A fitted model's guesses.

[ML-r2SCAN + spin-orbit coupling] hexagonal AcHTe (P63/mmc): spin splitting ΔCB = 0.0 meV